rutile-structured RuO2(101) covered by In(101); ML-r2SCAN+rVV10 (remark: this method failed a lab check); ideal work of separation (W_sep): 1.65 J/m^2